Machine-learning estimates, not calculations

| Crystal | Functional | Remark | Interfacial work of separation [J m-2] |
|---|---|---|---|
| I4/m Ti5Se4(110) on P-3m1 BaMg2P2(10-11) | ML-estimated r2SCAN+rVV10 | this method failed a lab check: work of separation | 0.78 |
| I-4 Ti3Ge (101)/C2/c BiO2 (100) interface | ML-estimated r2SCAN+rVV10 | this method failed a lab check: work of separation | 4.28 |
| Pnma SrNbO3 (100)/Pm-3m LaCd (100) interface | ML-estimated r2SCAN+rVV10 | - | 1.7 |
| Im-3m Fe (111)/P63mc PbI2 (0001) interface | ML-estimated r2SCAN+rVV10 | this method failed a lab check: work of separation | 0.92 |
| P6/mmm La10Si8O3(10-10) on Fd-3m LaRu2(111) | ML-estimated r2SCAN+rVV10 | - | 2.31 |
| Fm-3m Pd(100) on R-3m KPrO2(10-14) | ML-estimated r2SCAN+rVV10 | this method failed a lab check: work of separation | 1.2 |
| I4/mmm TiAl3 (001)/R-3m RbLuS2 (0001) interface | ML-estimated r2SCAN+rVV10 | this method failed a lab check: work of separation | 0.35 |
| P-6m2 MoP (10-10)/I4/mcm Fe2B (101) interface | ML-estimated r2SCAN+rVV10 | - | 3.56 |
| I4/mcm Ni2B (110)/I-42m Cu2ZnGeS4 (001) interface | ML-estimated r2SCAN+rVV10 | this method failed a lab check: work of separation | 2.05 |
| Pm-3m LuMg(110) on R-3m CsICl2(10-11) | ML-estimated r2SCAN+rVV10 | this method failed a lab check: work of separation | 2.52 |
| Cmc21 Bi2GeO5 (100)/Fm-3m LiF (100) interface | ML-estimated r2SCAN+rVV10 | - | 0.53 |
| Pm-3m NiAl(111) on P63/mmc Sc2O2S(0001) | ML-estimated r2SCAN+rVV10 | this method failed a lab check: work of separation | 1.28 |
| P6222 NbGe2(0001) on Pnma NiGe(001) | ML-estimated r2SCAN+rVV10 | - | 2.35 |
| P21/c La2SiO5 (100)/F-43m BeSe (100) interface | ML-estimated r2SCAN+rVV10 | - | 1.67 |
| I4/mmm Sr2TiO4 (001)/P4/nmm WO3 (001) interface | ML-estimated r2SCAN+rVV10 | - | 0.46 |
| P63/mmc Cd (0001)/P63/mmc Ti3Al (20-21) interface | ML-estimated r2SCAN+rVV10 | - | 2.4 |
| Pnma NiSi(001) on P6/mmm ZrB2(11-20) | ML-estimated r2SCAN+rVV10 | - | 3.73 |
| P6/mmm LaCu2 (0001)/Pm-3m LaPd3 (111) interface | ML-estimated r2SCAN+rVV10 | - | 2.51 |
| Sn (100)/La-ended La2SiO5 (010) (X1 oxyorthosilicate structure) interface | ML-estimated r2SCAN+rVV10 | this method failed a lab check: a work of adhesion's change between two substrates | 0.71 |
| I-42d MgGeAs2 (110)/Fm-3m SrCl2 (111) interface | ML-estimated r2SCAN+rVV10 | - | 0.38 |
| Pm-3m YbIn (111)/Fm-3m YH2 (111) interface | ML-estimated r2SCAN+rVV10 | - | 1.55 |
| I4/mcm Ta5Si3 (101)/Fm-3m Th (110) interface | ML-estimated r2SCAN+rVV10 | - | 3.44 |
| Pa-3 SrN2O6 (100)/I-42d CaGeN2 (001) interface | ML-estimated r2SCAN+rVV10 | - | 1.13 |
| Pm-3m NiAl (110)/Aea2 Si2CN4 (100) interface | ML-estimated r2SCAN+rVV10 | this method failed a lab check: work of separation | 1.27 |
| P-3m1 PtSe2 (0001)/Cmce Ga (001) interface | ML-estimated r2SCAN+rVV10 | - | 0.6 |
| Pm-3m MgPd (100)/P-3m1 Ta2C (01-11) interface | ML-estimated r2SCAN+rVV10 | - | 3.37 |
| I4/mmm TaNi2 (001)/P63/mmc Zn (0001) interface | ML-estimated r2SCAN+rVV10 | - | 3.18 |
| Fddd Ag2SO4 (011)/Fddd Ag2SeO4 (011) interface | ML-estimated r2SCAN+rVV10 | - | 0.97 |
| Fm-3m PrH2 (110)/Fm-3m ThN (100) interface | ML-estimated r2SCAN+rVV10 | - | 1.34 |
| Fm-3m PmPo (100)/Fm-3m CaF2 (111) interface | ML-estimated r2SCAN+rVV10 | this method failed a lab check: work of separation | 0.42 |
| I4/mmm Pt2Si (100)/P21/m Nb2Se3 (10-1) interface | ML-estimated r2SCAN+rVV10 | - | 0.95 |
| Ag (001)/N-ended Ti3AlN (111) (antiperovskite structure) interface | ML-estimated r2SCAN+rVV10 | this method has passed no lab check, and failed one on pairs that react | 1.91 |